Estimated by a model fitted to DFT

- cubic Y2O3 [Ia-3], Sr_Y-Ti_Y pair: ML-estimated HSE06 binding energy of the +1 complex 0.57 eV
- silicon, Mn interstitial immediately neighbouring one Co atom in an interstitial position: ML-estimated HSE06 binding energy for E_F pinned at the conduction band's bottom 0.75 eV